# Properties predicted by machine learning (not simulated directly)

| formula | theory | remark | predicted optical band gap (Tauc) [eV] |
|---|---|---|---|
| melt-quenched amorphous S49Sb27Se24 | ML-r²SCAN with HSE06's shift | a learned potential made the glass; this method failed a lab check | 1.47 |
| amorphous Sb42Fe29S29 | ML-r²SCAN with HSE06's shift | a learned potential made the glass; this method failed a lab check | 1.19 |
| melt-quenched amorphous La52Te48 | ML-r²SCAN with HSE06's shift | a learned potential made the glass; this method failed a lab check | 2.24 |
| amorphous Ge44Si12Se44 | ML-r²SCAN with HSE06's shift | a learned potential made the glass; this method failed a lab check | 0.85 |
| amorphous As20Te49S24Se7 | ML-r²SCAN with HSE06's shift | a learned potential made the glass; this method failed a lab check | 0.79 |
| melt-quenched amorphous Se41Sn32As27 | ML-r²SCAN with HSE06's shift | a learned potential made the glass; this method failed a lab check | 0.71 |
| amorphous Hf56Mg26Zr18 oxide | ML-r²SCAN with HSE06's shift | a learned potential made the glass; this method failed a lab check | 5.45 |
| amorphous Ge48Nb38Si14 oxide | ML-r²SCAN with HSE06's shift | a learned potential made the glass; this method failed a lab check | 4.72 |
| melt-quenched amorphous HfO2-TiO2-SrO-Ta2O5 (35.4 mol% TiO2, 24 mol% SrO and 4.2 mol% Ta2O5, balance HfO2) | ML-r²SCAN with HSE06's shift | a learned potential made the glass; this method failed a lab check | 4.48 |
| amorphous Si70Al17Ba13 oxynitride with 20% N | ML-r²SCAN with HSE06's shift | a learned potential made the glass; this method failed a lab check | 5.60 |
| melt-quenched amorphous Te41Ge34Ti25 | ML-r²SCAN with HSE06's shift | a learned potential made the glass; this method failed a lab check | 1.11 |
| melt-quenched amorphous Se52Ge26Te13As9 | ML-r²SCAN with HSE06's shift | a learned potential made the glass; this method failed a lab check | 1.27 |
| melt-quenched amorphous Te48Se39As13 | ML-r²SCAN with HSE06's shift | a learned potential made the glass; this method failed a lab check | 0.75 |
| melt-quenched amorphous Se76In13Si11 | ML-r²SCAN with HSE06's shift | a learned potential made the glass; this method failed a lab check | 1.51 |
| melt-quenched amorphous SiO2-P2O5-Y2O3 (21.2 mol% P2O5 and 3.8 mol% Y2O3, balance SiO2) | ML-r²SCAN with HSE06's shift | a learned potential made the glass; this method failed a lab check | 7.18 |
| amorphous Nb94Sr6 oxide | ML-r²SCAN with HSE06's shift | a learned potential made the glass; this method failed a lab check | 4.16 |
| amorphous Hf50Si33Al17 oxynitride with 8% N | ML-r²SCAN with HSE06's shift | a learned potential made the glass; this method failed a lab check | 5.05 |
| melt-quenched amorphous SiO2-CaO-ZrO2-ZnO (13 mol% CaO, 12 mol% ZrO2 and 4 mol% ZnO, balance SiO2) | ML-r²SCAN with HSE06's shift | a learned potential made the glass; this method failed a lab check | 6.00 |
| melt-quenched amorphous Al0.7Hf0.18Si0.12OxNy (N/(N+O) = 0.22) | ML-r²SCAN with HSE06's shift | a learned potential made the glass; this method failed a lab check | 4.74 |
| melt-quenched amorphous WO3-ZrO2 (28 mol% ZrO2, balance WO3) | ML-r²SCAN with HSE06's shift | a learned potential made the glass; this method failed a lab check | 4.14 |
| amorphous Si47La38P15 oxide | ML-r²SCAN with HSE06's shift | a learned potential made the glass; this method failed a lab check | 6.57 |
| melt-quenched amorphous La0.62Y0.38O1.5 | ML-r²SCAN with HSE06's shift | a learned potential made the glass; this method failed a lab check | 4.99 |
| melt-quenched amorphous Se38As36Te21S5 | ML-r²SCAN with HSE06's shift | a learned potential made the glass; this method failed a lab check | 1.15 |
| melt-quenched amorphous Se63Te37 | ML-r²SCAN with HSE06's shift | a learned potential made the glass; this method failed a lab check | 0.80 |
| amorphous Ge9S91 | ML-r²SCAN with HSE06's shift | a learned potential made the glass; this method failed a lab check | 2.47 |
| amorphous Al61Hf39 oxynitride with 34% N | ML-r²SCAN with HSE06's shift | a learned potential made the glass; this method failed a lab check | 4.08 |
| amorphous Nb69Hf26Au5 oxide | ML-r²SCAN with HSE06's shift | a learned potential made the glass; this method failed a lab check | 4.13 |
| amorphous Ba50Si41Nb9 oxide | ML-r²SCAN with HSE06's shift | a learned potential made the glass; this method failed a lab check | 5.05 |
| amorphous B48Al22Ti19Si11 oxide | ML-r²SCAN with HSE06's shift | a learned potential made the glass; this method failed a lab check | 4.53 |
| melt-quenched amorphous Y2O3-HfO2-Ta2O5 (36.1 mol% HfO2 and 9.8 mol% Ta2O5, balance Y2O3) | ML-r²SCAN with HSE06's shift | a learned potential made the glass; this method failed a lab check | 5.18 |
| melt-quenched amorphous Al0.63Ga0.26B0.11O1.5 | ML-r²SCAN with HSE06's shift | a learned potential made the glass; this method failed a lab check | 4.67 |
| melt-quenched amorphous La0.56Y0.44O1.5 | ML-r²SCAN with HSE06's shift | a learned potential made the glass; this method failed a lab check | 5.03 |